These calculated values have been blurred a little, so none is exact

HfZrO4 (Pc), single Ta atom replacing Hf immediately neighbouring N on the O sublattice, an ordered alloy | approximate HSE06 (remark: some electrons of N_O–Ta_Hf(-4) may be the host's own) | -2/-4 thermodynamic level below the CBM: 0.15 eV